Compound	Functional	Remark	Electron barrier [eV]
ML GaSe/Cr(110)	ML-r2SCAN+rVV10 with HSE06 band edges	this method failed a lab check	0.93
ML GaTe/TaN(100)	ML-r2SCAN+rVV10 with HSE06 band edges	this method failed a lab check	0.47
ML PtTe2/In(101)	ML-r2SCAN+rVV10 with HSE06 band edges	this method failed a lab check	0.60
monolayer BiOBr on MoSi2(110)	ML-r2SCAN+rVV10 with HSE06 band edges	this method failed a lab check	-0.59